{"compound": "C14H13NO6", "space_group": "#2", "method": "ML-r2SCAN+rVV10", "electron band mass [m₀]": 9}
{"compound": "Ti2Fe2O7", "space_group": "#12", "method": "ML-r2SCAN+U", "electron band mass [m₀]": 11}